Surrogate-model predictions (not first-principles results).

Q: What does ML-r2SCAN+rVV10 give for amorphous Si59Mg21Fe20 oxide (remark: a learned potential made the glass)?
A: The density is 2.9 g/cm³.